Machine-learning estimates for possibly hypothetical materials (not simulated directly)

Compound; Space group; System; Theory; Remark; Result
BaZn2Si2O7; Cmcm; K on the Ba site; ML-r²SCAN with HSE06 band edges; further charges may be stable; (0/−) charge transition level above the VBM 1.3 eV
PdBe2InS4; P21/c; (010) surface; ML-r²SCAN; -; IP 5.5 eV
monolayer GaTe in contact with Sb(01-12); -; -; ML-r²SCAN+rVV10 with HSE06 band edges; this method failed a lab check; ΦBn 0.6 eV
MoAlSi; P3212; (2-1-11) surface; ML-r²SCAN; -; surface energy 2.2 J m⁻²
LuAl2CoMo2O8; P-1; -; ML-r²SCAN; -; electronic contribution to the dielectric constant from r2SCAN 5.5
MoO2(BrO3)2; P21/c; -; ML-r²SCAN+rVV10; without LO-TO splitting; maximum zone-center phonon frequency (no LO-TO splitting) 1063 cm^-1
Y3GaSe6; Cmc21; -; ML-r²SCAN+rVV10; -; average electron effective mass 0.7 mₑ
Fm-3m ZrC(100) on Pm-3m NbO(100); -; -; ML-r²SCAN+rVV10; this method failed a lab check; work of separation 3.6 J m⁻²
melt-quenched amorphous AlSiScON (21.2 at.% Al, 14.2 at.% Si, 3.1 at.% Sc, 54.7 at.% O and 6.8 at.% N); -; -; ML-r²SCAN; a learned potential made the glass; per-atom formation energy -2.8 eV/atom
NaCa3GeSe3; I-43m; -; ML-r²SCANh; -; static εr 12
amorphous Al85P11Zr4; -; -; ML-r²SCAN; "a learned potential made the glass; the modulus is about 15% above a fully relaxed glass's"; Young's modulus 90 GPa
Mg2Si2As3P; C2; O on As's site, in the growth that favours it most; ML-r²SCAN with HSE06 band edges; further charges may be stable; energy of defect formation with the Fermi level at the gap centre 2.4 eV
Fe2Si3O8(100); C2/m; -; ML-r²SCAN; -; IP 3.7 eV
VSi2 (vanadium disilicide); Cmcm; (011) facet; ML-r²SCAN; -; surface energy 1.9 J m⁻²
Na2Co2TiSe6; C2/m; -; ML-r²SCAN; -; hole effective mass mh* 0.9 mₑ
melt-quenched amorphous Se-Te-Sb-As (27 at.% Te, 16 at.% Sb and 15 at.% As, balance Se); -; -; ML-r²SCAN+D3; a learned potential made the glass; predicted Eg excluding tail states 1.2 eV